Estimated by a model fitted to DFT

ML-predicted r2SCAN+rVV10 run on Ba3SnO (110) on Nb3Te (100) finished: ideal work of separation (W_sep) = 1.31 J m-2
ML-predicted r2SCAN+rVV10 run on Mg (0001) on ScSe (100) finished: ideal work of separation (W_sep) = 0.76 J m-2
ML-predicted r2SCAN+rVV10 run on WN (10-10) on Ga4GeO8 (001) (remark: this method failed a lab check: work of separation) finished: ideal work of separation (W_sep) = 0.95 J m-2
ML-predicted r2SCAN+rVV10 run on TaB2 (0001) on Bi2In4S9 (001) (remark: this method failed a lab check: work of separation) finished: ideal work of separation (W_sep) = 2.92 J m-2
ML-predicted r2SCAN+rVV10 run on Fd-3m Ge(111) on R-3m Sr2NI(0001) finished: ideal work of separation (W_sep) = 0.48 J m-2
ML-predicted r2SCAN+rVV10 run on Cmcm LaRh(010) on Fm-3m SrSe(100) (remark: this method failed a lab check: work of separation) finished: ideal work of separation (W_sep) = 0.62 J m-2
ML-predicted r2SCAN+rVV10 run on V6Si5 (011) on NdGa2 (0001) finished: ideal work of separation (W_sep) = 3.01 J m-2
ML-predicted r2SCAN+rVV10 run on BaSe3 (100) on Li2O (111) finished: ideal work of separation (W_sep) = 0.28 J m-2
ML-predicted r2SCAN+rVV10 run on R-3 CrCl3(0001) on P63/mmc K3Sb(0001) finished: ideal work of separation (W_sep) = 0.31 J m-2
ML-predicted r2SCAN+rVV10 run on NiSi2 (110) on ZnAs2 (100) (remark: this method failed a lab check: work of separation) finished: ideal work of separation (W_sep) = 0.9 J m-2
ML-predicted r2SCAN+rVV10 run on R-3m HgIn(01-12) on Fm-3m LiI(111) (remark: this method failed a lab check: work of separation) finished: ideal work of separation (W_sep) = 0.38 J m-2
ML-predicted r2SCAN+rVV10 run on Pb(001) on BaWO4(001) (scheelite structure) (remark: this method failed a lab check: a work of adhesion's change between two substrates) finished: separation work = 0.31 J m-2